Surrogate-model predictions for known or invented materials (not simulated directly)

ML-r2SCAN and r2SCAN+rVV10 predicts that CaZn4CdSe2S4 (space group Cmc2_1) has an ε(0) of 8.8.
ML-DFT-r2SCAN predicts that NaSrHfSbS6 (space group F-43m) has an optical dielectric constant calculated with r2SCAN of 7.88.